These calculated values have been blurred a little, so none is exact

β-Si3N4, B at a Si site paired with a missing N atom by approximate HSE06 (remark: B_Si–v_N(-4) can rearrange into a lower defect; the host may rearrange around B_Si–v_N(-4); B_Si–v_N(-4) may not be converged) → binding energy of the -4 complex -1.46 eV
baddeleyite-type HfO2, V_O vacancy beside tin replacing a hafnium atom by approximate HSE06 → binding energy (positive if they attract) (Sn_Hf(0) + v_O(+2) → Sn_Hf–v_O(+2)) 0.53 eV
Ga2O3 [C2/m], Na migration by the interstitial mechanism, β-phase, charge +1 by approximate r2SCAN → hopping barrier for long-range diffusion (along [0 1 0]) 0.57 eV
zinc-blende ZnS, Al_Zn-Al_Zn pair by approximate HSE06 → ε(+2/0) referenced to the valence band edge 2.93 eV